A fitted model's guesses for known or invented materials.

ML-r2SCAN+rVV10 predicts that amorphous Si23.4Hf9.6Al2.5O54.2N10.3 (remark: a learned potential made the glass) has a tensile modulus of 102 GPa.
ML-HSE06 hybrid DFT gives gallium niobate (114) (I-4m2, tetragonal) (from the bulk band edges) a valence band maximum below the vacuum level of 8.33 eV.
ML-r2SCAN+rVV10 gives CH4AgClN2S (Pbca) an effective mass of a hole (m*_h) of 2.34 m_0.
ML-r2SCAN+rVV10 with HSE06 band edges predicts that monolayer WSe2 on CoSi2(111) (remark: this method failed a lab check) has an n-type SBH of 1.49 eV.
ML-r2SCAN meta-GGA gives Ir2GaAlCa2 (Cmcm, orthorhombic) a bare plasma frequency ω_pl of 3.62 eV.
ML-r2SCAN+rVV10 gives Y3Pr2S5 (Fm-3m, cubic) a bare plasma frequency ω_pl of 5.92 eV.
ML-r2SCAN meta-GGA predicts that Pt7ThSr2Ge3 (I-4m2, tetragonal) has a bare plasma frequency ω_pl of 2.81 eV.
ML-r2SCAN meta-GGA gives Fe2BaGeSe6 (P4/ncc, tetragonal) a ΔE_f of -0.78 eV atom⁻¹.